Surrogate-model predictions

compound & symmetry & case & theory & result \\
\hline
zinc-blende GaP & F-43m & Ba on Ga's site next to interstitial N & estimated HSE06 & binding energy (positive if they attract) (Ba_Ga(-1) + N_i(-1) → Ba_Ga–N_i(-2)) -0.14 eV \\
HZO (HfZrO$_{4}$) & Pc & pair made of N substituting for O and W substituting for Zr, an ordered alloy & surrogate HSE06 & binding energy (positive if they attract) (Fermi level at the conduction band's bottom) -0.44 eV \\
monoclinic HfO2 & P21/c & Ca on Hf's site next to Fe on Hf's site & estimated HSE06 & binding energy (positive if they attract) (Ca_Hf(0) + Fe_Hf(-1) → Ca_Hf–Fe_Hf(-1)) 0.83 eV \\
4H-silicon carbide & P6$_{3}$mc & pair made of N substituting for Si and Sn substituting for C & estimated HSE06 & binding energy (positive if they attract) (N_Si(-1) + Sn_C(0) → N_Si–Sn_C(-1)) 2.06 eV \\
wurtzite gallium nitride & P6$_{3}$mc & pair made of P substituting for Ga and S substituting for N & estimated HSE06 & binding energy (positive if they attract) (P_Ga(0) + S_N(+1) → P_Ga–S_N(+1)) 0.91 eV \\
zinc-blende aluminum arsenide & - & pair made of Ga substituting for As and Te substituting for As & ML-estimated HSE06 & binding energy (positive if they attract) (Ga_As(-2) + Te_As(+1) → Ga_As–Te_As(-1)) 0.7 eV \\
2H-tungsten disulfide & - & pair made of Al substituting for W and Ta substituting for W & surrogate HSE06 & binding energy (positive if they attract) (Fermi level at mid-gap) -0.78 eV \\
wurtzite zinc oxide & P6$_{3}$mc & pair made of C substituting for O and an interstitial H atom & surrogate HSE06 & binding energy (positive if they attract) (Fermi level at the conduction band's bottom) 1.47 eV \\
diamond (carbon) & - & pair made of a C self-interstitial and an interstitial Cu atom & ML-HSE06 & binding energy (positive if they attract) (C_i(0) + Cu_i(0) → C_i–Cu_i(0)) 3.78 eV \\
α-quartz SiO2 & P3221 & Ba on Si's site next to S on O's site & ML-HSE06 & binding energy (positive if they attract) (Ba_Si(-1) + S_O(0) → Ba_Si–S_O(-1)) 2.37 eV \\
cubic zinc selenide & - & pair made of As substituting for Zn and Ca substituting for Zn & ML-predicted HSE06 & binding energy (positive if they attract) (As_Zn(+1) + Ca_Zn(0) → As_Zn–Ca_Zn(+1)) 0.25 eV \\
zinc-blende indium phosphide & - & pair made of N substituting for P and an interstitial Co atom & ML-predicted HSE06 & binding energy (positive if they attract) (Fermi level at mid-gap) 0.16 eV \\
monoclinic ZrO2 & P21/c & B on Zr's site next to Re on Zr's site & ML-predicted HSE06 & binding energy (positive if they attract) (B_Zr(0) + Re_Zr(+3) → B_Zr–Re_Zr(+3)) 0.68 eV \\
β-Ga2O3 & C2/m & Fe on Ga's site next to K on Ga's site & ML-predicted HSE06 & binding energy (positive if they attract) (Fe_Ga(0) + K_Ga(+1) → Fe_Ga–K_Ga(+1)) 0.56 eV \\
bixbyite indium oxide & - & pair made of an interstitial H atom and an interstitial vanadium atom & ML-predicted HSE06 & binding energy (positive if they attract) (H_i(+1) + vanadium_i(+1) + 2 e⁻ → H_i–vanadium_i(0)) 0.01 eV \\
ZB gallium arsenide & - & pair made of Hf substituting for Ga and Re substituting for Ga & ML-predicted HSE06 & binding energy (positive if they attract) (Fermi level at the valence band's top) -0.41 eV \\
zinc-blende GeSi & F$\bar{4}$3m & pair made of B substituting for Si and N substituting for Ge, an ordered alloy & estimated HSE06 & binding energy (positive if they attract) (between neutral defects) 0.76 eV \\
magnesium oxide (MgO) & Fm$\bar{3}$m & pair made of Hf substituting for Mg and a vacant O site & estimated HSE06 & binding energy (positive if they attract) (Fermi level at the valence band's top) -2.02 eV \\
theta-Al2O3 & C2/m & Na on Al's site next to interstitial C & ML-HSE06 & binding energy (positive if they attract) (Na_Al(-2) + C_i(0) → Na_Al–C_i(-2)) 0.57 eV \\
rutile germanium dioxide & P4$_{2}$/mnm & pair made of Ba substituting for Ge and F substituting for O & surrogate HSE06 & binding energy (positive if they attract) (Fermi level at the conduction band's bottom) 1.65 eV \\
A-lanthanum oxide & - & pair made of C substituting for La and an interstitial N atom & surrogate HSE06 & binding energy (positive if they attract) (C_La(+1) + N_i(+3) → C_La–N_i(+4)) 1.97 eV \\
β-silicon nitride & - & pair made of Ga substituting for Si and O substituting for N & ML-estimated HSE06 & binding energy (positive if they attract) (Fermi level at the valence band's top) 0.73 eV \\
wurtzite aluminum nitride & P6$_{3}$mc & pair made of In substituting for Al and a vacant N site & ML-HSE06 & binding energy (positive if they attract) (In_Al(0) + v_N(+2) → In_Al–v_N(+2)) 0.68 eV \\
diamond cubic silicon & Fd$\bar{3}$m & pair made of a substitutional Ag dopant and a substitutional Pt dopant & ML-estimated HSE06 & binding energy (positive if they attract) (Ag_Si(0) + Pt_Si(+1) → Ag_Si–Pt_Si(+1)) 1.46 eV \\